- Ag8InAlGe3Te13 (space group Cm, #8): ML-r2SCAN+rVV10 estimated least direct gap slope with log volume -2.06 eV
- LaTaGa14 (space group P4/mmm): ML-r²SCAN states at Fermi level 0.340 per eV per atom
- MoAcSr2O6 (space group P21/c, #14): ML-r2SCAN+U distance to the next valence band of its spin 0.000 eV
- MgGa3SnP5 (space group P1): ML-r2SCAN+rVV10 cohesive energy 3.66 eV/atom